{"formula": "VRh3", "sg": "Pm-3m", "case": "V–Rh exchange defect, charge: 0", "xc": "ML-r²SCAN", "energy to exchange two nearby atoms [eV]": 1.38}
{"formula": "C6H6N2S", "sg": "P21/c", "case": "substitutional Fe on the S site (Fe_{S})", "xc": "ML-r2SCAN with HSE06 band edges", "remark": "further charges may be stable", "transition level above valence band (+1/0) [eV]": 1.09}
{"formula": "AuPO4", "sg": "P-1", "case": "(01-1) surface, from the bulk band edges", "xc": "ML-r2SCAN+rVV10", "ionization energy [eV]": 8.10}
{"formula": "crystalline Pt3Ag electrode on amorphous SiO2", "xc": "ML-r²SCAN", "remark": "a learned potential made the glass", "unrelaxed work of separation [J/m²]": 0.43}
{"formula": "C4H12NiN10S4", "sg": "P-1", "xc": "ML-r2SCAN+rVV10", "predicted band gap [eV]": 1.48}
{"formula": "Y4Sc2Te8Pb3Se4O36", "sg": "P1", "xc": "ML-r²SCAN", "bulk modulus [GPa]": 60}
{"formula": "Ba2Y2S5", "sg": "Pbam", "case": "substitutional Mg on the Y site (Mg_{Y})", "xc": "ML-r2SCAN with HSE06 band edges", "remark": "further charges may be stable", "transition level above valence band (+1/0) [eV]": 0.52}
{"formula": "BiTeF", "sg": "P21/c", "xc": "ML-r²SCAN", "mean lattice thermal conductivity with one isotope of each element at 300 K by the Boltzmann equation in r2SCAN [W/(m K)]": 1.18}
{"formula": "FeRhGaCr", "sg": "F-43m", "xc": "ML-r²SCAN", "bulk modulus [GPa]": 165}
{"formula": "TiV5C4(11-1)", "sg": "C2/m", "xc": "ML-r²SCAN", "surface energy [J/m2]": 2.65}
{"formula": "K3Li(SO4)2(10-10)", "sg": "P-3m1", "case": "from the bulk band edges", "xc": "ML-HSE", "ionization energy [eV]": 6.33}
{"formula": "amorphous Zr0.28Ta0.28Si0.26Ti0.18O2.14", "xc": "ML-r2SCAN+rVV10", "remark": "a learned potential made the glass", "density [g/cm³]": 5.06}